{"compound": "FeCrSbO₆", "space_group": "P4₂nm", "system": "T = 300 K", "method": "ML-r2SCAN+U", "four-phonon scattering as a percentage of all scattering of heat-carrying phonons": 2.75}
{"compound": "La2Zn3RhAs4", "space_group": "P-4m2", "method": "ML-r2SCAN", "bulk modulus (K) [GPa]": 86}